| Formula | Space group | Theory | Shear modulus [GPa] |
|---|---|---|---|
| Cu₃Be₂B₃Te₈ | Pc, #7 | ML-r²SCAN+rVV10 | 44.3 |